Surrogate-model predictions

Compound & Space group & Case & Functional & Result \\
\hline
zinc oxide & - & Ag–Cu defect pair (Ag_{Zn}–Cu_{Zn}) & ML-HSE06 & binding energy (positive if they attract) (Ag_Zn(-1) + Cu_Zn(0) → Ag_Zn–Cu_Zn(-1)) 0.19 eV \\
indium phosphide & - & B–Li defect pair (B_{In}–Li_{In}) & ML-predicted HSE06 & binding energy (positive if they attract) (between neutral defects) 0.23 eV \\
beta-silicon carbide & - & F–Mo defect pair (F_{Si}–Mo_{C}) & ML-HSE06 & binding energy (positive if they attract) (F_Si(+1) + Mo_C(+1) → F_Si–Mo_C(+2)) 2.22 eV \\
boron nitride & F-43m & pair made of Mg incorporated on the B sublattice and an interstitial vanadium atom & ML-predicted HSE06 & binding energy (positive if they attract) (Mg_B(-1) + vanadium_i(+1) → Mg_B–vanadium_i(0)) 1.62 eV \\
silicon & - & Cr–Cr defect pair (Cr_{i}–Cr_{i}) & ML-predicted HSE06 & binding energy (positive if they attract) (Cr_i(+1) + Cr_i(+1) → Cr_i–Cr_i(+2)) 0.21 eV \\
HZO & Pc & Ge–P defect pair (Ge_{Zr}–P_{Hf}), atomically ordered alloy & ML-predicted HSE06 & binding energy (positive if they attract) (Ge_Zr(-2) + P_Hf(-3) → Ge_Zr–P_Hf(-5)) -0.18 eV \\
monoclinic ZrO2 & P21/c & Nb on Zr's site next to interstitial Co & surrogate HSE06 & binding energy (positive if they attract) (Nb_Zr(+1) + Co_i(+2) → Nb_Zr–Co_i(+3)) -0.3 eV \\
hexagonal lanthanum oxide & P-3m1 & Cl–Te defect pair (Cl_{O}–Te_{O}) & ML-HSE06 & binding energy (positive if they attract) (Cl_O(+1) + Te_O(+2) → Cl_O–Te_O(+3)) 0.36 eV \\
corundum (alumina) & - & Ba–Nb defect pair (Ba_{Al}–Nb_{Al}) & estimated HSE06 & binding energy (positive if they attract) (Ba_Al(-1) + Nb_Al(-2) → Ba_Al–Nb_Al(-3)) -0.21 eV \\
gallium nitride & - & C–Li defect pair (C_{Ga}–Li_{i}) & surrogate HSE06 & binding energy (positive if they attract) (C_Ga(+1) + Li_i(+1) + e⁻ → C_Ga–Li_i(+1)) 0.66 eV \\
monoclinic hafnium oxide & P21/c & Zr–H defect pair (Zr_{Hf}–H_{i}) & surrogate HSE06 & binding energy (positive if they attract) (Zr_Hf(0) + H_i(-1) → Zr_Hf–H_i(-1)) 0.11 eV \\
gallium arsenide & - & Cu–Sb defect pair (Cu_{Ga}–Sb_{Ga}) & ML-predicted HSE06 & binding energy (positive if they attract) (Cu_Ga(-1) + Sb_Ga(+2) → Cu_Ga–Sb_Ga(+1)) 0.68 eV \\
InGaZnO4 & P2/m & W on Zn's site next to interstitial Na, an ordered alloy & estimated HSE06 & binding energy (positive if they attract) (Fermi level at mid-gap) -1.08 eV \\
anatase TiO2 & I41/amd & vacancy of O next to interstitial vanadium (V, which isn't a vacancy) & ML-HSE06 & binding energy (positive if they attract) (between neutral defects) 0.34 eV \\
aluminum nitride & - & As–vacancy defect pair (As_{N}–V_{Al}) & ML-HSE06 & binding energy (positive if they attract) (between neutral defects) 4.35 eV \\
zinc blende SiGe & - & C–O defect pair (C_{Si}–O_{Ge}), atomically ordered alloy & estimated HSE06 & binding energy (positive if they attract) (C_Si(0) + O_Ge(-1) → C_Si–O_Ge(-1)) 0.89 eV \\